ML-r2SCAN and r2SCAN+rVV10 gives Cs$_4$RbBi$_2$At$_2$Au$_2$ (P2) an ionic permittivity of 3.40.

ML-PBEsol+U predicts that TaHfO$_4$ (I4$_1$md) has an ionic permittivity of 21.1.

ML-r2SCAN and PBEsol+U gives Be$_3$Mo$_2$O$_9$ (P-1) an ionic permittivity of 2.62.

ML-r2SCAN and r2SCAN+rVV10 gives KAs (P2$_1$2$_1$2$_1$) an ionic permittivity of 3.44.

ML-r2SCAN meta-GGA gives Rb$_2$Si$_3$S$_7$ (P2$_1$/m) an ionic permittivity of 3.33.

ML-r2SCAN meta-GGA gives K3Si(PO3)F6 (P63/mmc) an ionic permittivity of 3.51.

ML-r2SCAN and r2SCAN+rVV10 gives SrBa2As2 (P-3m1) an ionic permittivity of 11.9.

ML-r2SCAN meta-GGA predicts that NaBe4SbO7 (P63mc) has an ionic permittivity of 6.7.

ML-r2SCAN and r2SCAN+rVV10 predicts that HgMg$_2$Te$_3$ (Cc) has an ionic permittivity of 3.89.

ML-r2SCAN meta-GGA predicts that Lu$_4$As$_2$O$_9$ (P1) has an ionic permittivity of 7.1.

ML-r2SCAN meta-GGA gives AlTaWO$_7$ (P2$_1$) an ionic permittivity of 19.9.

ML-r2SCAN meta-GGA predicts that Li3Ag3Te2S6Cl2 (Pca21) has an ionic permittivity of 5.4.

ML-r2SCAN meta-GGA gives La4O4S3 (Amm2) an ionic permittivity of 11.8.

ML-r2SCAN meta-GGA gives ZnBe$_4$O$_5$ (Cmc2$_1$) an ionic permittivity of 4.6.

ML-r2SCAN meta-GGA predicts that barium antimonate (C2/m) has an ionic permittivity of 6.0.

ML-r2SCAN meta-GGA predicts that Sr6HoSc(BO3)6 (R-3) has an ionic permittivity of 8.2.